Surrogate-model predictions

We ran estimated hybrid DFT (HSE06) on Ge on Zr's site next to S on O's site in monoclinic ZrO2 (P21/c) and found that its binding energy (positive if they attract) (Ge_Zr(-2) + S_O(0) → Ge_Zr–S_O(-2)) is 0.67 eV.

We ran ML-predicted hybrid DFT (HSE06) on a lithium interstitial neighboring an yttrium substitutional on hafnium (Li_i–Y_Hf) in m-HfO2 and found that its binding energy (positive if they attract) (Y_Hf(-1) + Li_i(+1) → Y_Hf–Li_i(0)) is 0.32 eV.

When a niobium substitutional on lanthanum neighboring a boron substitutional on lanthanum (Nb_La–B_La) in hexagonal La2O3 is calculated with ML-hybrid DFT (HSE06) (remark: shallow levels aren't counted), the transition level above valence band (+2/+1) is 3.74 eV.

We ran ML-estimated hybrid DFT (HSE06) on a cobalt interstitial neighboring a calcium substitutional on zinc (Co_i–Ca_Zn) in zincblende ZnTe and found that its binding energy (positive if they attract) (Ca_Zn(0) + Co_i(+1) → Ca_Zn–Co_i(+1)) is 0.17 eV.

We ran ML-estimated hybrid DFT (HSE06) on a cobalt interstitial neighboring a beryllium interstitial (Co_i–Be_i) in diamond cubic Si and found that its binding energy (positive if they attract) (Be_i(0) + Co_i(+1) → Be_i–Co_i(+1)) is 0.59 eV.

We ran ML-predicted hybrid DFT (HSE06) on Re on Al's site next to Zr on Al's site in wurtzite AlN (P63mc) (remark: shallow levels aren't counted) and found that its transition level above valence band (-1/-2) is 5.43 eV.

When interstitial chromium diffusion in zincblende BAs (q = 0) is calculated with ML-DFT (r2SCAN), the migration barrier is 2.27 eV.

When B on In's site next to Si on P's site in zinc-blende InP (F-43m) is calculated with ML-predicted hybrid DFT (HSE06), the binding energy (positive if they attract) (B_In(0) + Si_P(-1) → B_In–Si_P(-1)) is 0.3 eV.